These calculated values have been blurred a little, so none is exact

Q: What does approximate HSE give for the Sc_Hf–N_O complex in monoclinic hafnia?
A: The pair binding energy for Fermi energy at mid-gap (positive means attraction) is -0.24 eV.

Task: estimate the approximate HSE result for the H_i–N_C complex in 4H-silicon carbide.
Answer: pair binding energy for N_C^+1 + H_i^+1 ⇌ (N_C–H_i)^+2 (positive means attraction) -0.21 eV

Task: estimate the approximate HSE result for the H_i–Cl_O complex in α-aluminum oxide.
Answer: pair binding energy for Cl_O^+1 + H_i^-1 ⇌ (Cl_O–H_i)^0 (positive means attraction) 1.02 eV

Q: What does approximate HSE give for Be on Ga's site next to a vacancy of In in CuAu-I ordered InGaAs2 (P-4m2) (an ordered alloy) (remark: Be_Ga–v_In(0) can rearrange into a lower defect; the host may rearrange around Be_Ga–v_In(0); Be_Ga–v_In can rearrange into a lower defect)?
A: The transition level (0/-2) above Ev is 0.44 eV.